{"formula": "Bi3As", "sg": "Pmm2", "xc": "ML-HSE06 hybrid DFT", "estimated E_gap [eV]": 0.00}
{"formula": "CaAu2Al4Si", "sg": "P4/nmm", "xc": "ML-r2SCAN meta-GGA", "heat of formation [eV per atom]": -0.56}
{"formula": "LiAgSc2O4 (01-11)", "sg": "P-3m1", "xc": "ML-r2SCAN+rVV10", "surface energy [J m-2]": 1.16}
{"formula": "zinc-blende calcium telluride", "case": "Te_Ca defect, in the growth limit that most favours this defect", "xc": "ML-r2SCAN+rVV10 with HSE06 band edges", "remark": "further charges may be stable", "formation energy with the Fermi level at midgap [eV]": 1.58}
{"formula": "La8Co2C (131)", "sg": "C2/m", "xc": "ML-r2SCAN meta-GGA", "surface energy [J m-2]": 0.64}
{"formula": "beta-magnesium silicide", "case": "Co_i defect", "xc": "an ML model of the study of a defect (r2SCAN, against HSE06's band edges)", "remark": "further charges may be stable", "ΔEf of the defect at midgap under optimal growth conditions for its formation [eV]": 1.55}
{"formula": "nickel aluminate", "sg": "I41/amd", "xc": "ML-GW (G₀W₀@r2SCAN)", "estimated E_gap [eV]": 4.19}
{"formula": "Li4Zn4CrFePd2O12", "sg": "P-1", "case": "chromium vacancy hopping, ion charge: 2, path: the easiest", "xc": "ML-r2SCAN on a learned potential's paths", "activation barrier for hopping [eV]": 2.30}